Surrogate-model predictions

α-quartz SiO2 [P3221], Fe on Si's site next to Na on Si's site; surrogate HSE06 (remark: shallow levels aren't counted); charge-state transition level (3-/4-) referenced to the VBM: 5.31 eV
4H-SiC, interstitial H next to a Mo-for-C substitution (Hᵢ–Mo_C); ML-estimated HSE06 (remark: shallow levels aren't counted); charge-state transition level (3+/+) referenced to the VBM: 0.54 eV
hexagonal La2O3 [P-3m1], Ge on La's site next to interstitial Cu; ML-predicted HSE06 (remark: shallow levels aren't counted); charge-state transition level (2-/3-) referenced to the VBM: 4.91 eV
2H-WSe₂, Cl-for-Se substitution next to a B-for-W substitution (Cl_Se–B_W); ML-estimated HSE06 (remark: shallow levels aren't counted); acceptor ionization energy (0/-): 0.17 eV
diamond-cubic Ge [Fd-3m], Bi on Ge's site next to interstitial Na; surrogate HSE06 (remark: shallow levels aren't counted); charge-state transition level (2+/0) referenced to the VBM: 0.58 eV
bixbyite In₂O₃, O self-interstitial next to interstitial F (Oᵢ–Fᵢ); ML-predicted HSE06 (remark: shallow levels aren't counted); acceptor ionization energy (0/-): 1.52 eV
m-HfO₂, interstitial N next to an In-for-Hf substitution (Nᵢ–In_Hf); ML-predicted HSE06 (remark: shallow levels aren't counted); charge-state transition level (2+/+) referenced to the VBM: 1.36 eV
rutile (TiO₂), Si-for-Ti substitution next to a Mg-for-Ti substitution (Si_Ti–Mg_Ti); ML-estimated HSE06 (remark: shallow levels aren't counted); charge-state transition level (0/2-) referenced to the VBM: 0.56 eV
ordered Hf₀.₅Zr₀.₅O₂ [Pc, #7], Te-for-O substitution next to a Fe-for-Hf substitution (Te_O–Fe_Hf), alloy with ordered site occupancy; surrogate HSE06 (remark: shallow levels aren't counted); charge-state transition level (4+/3+) referenced to the VBM: 1.04 eV
InGaZnO4 [P2/m], P on In's site next to Si on Ga's site, an ordered alloy; ML-HSE06 (remark: shallow levels aren't counted); charge-state transition level (3+/+) referenced to the VBM: 2.57 eV
C [Fd-3m, #227], Pd at a substitutional site next to Ge at a substitutional site (Pd_C–Ge_C); ML-predicted HSE06 (remark: shallow levels aren't counted); acceptor ionization energy (0/-): 3.08 eV
cubic Y₂O₃ [Ia-3, #206], Sr-for-Y substitution next to a Ca-for-Y substitution (Sr_Y–Ca_Y); surrogate HSE06 (remark: shallow levels aren't counted); charge-state transition level (-/2-) referenced to the VBM: 1.05 eV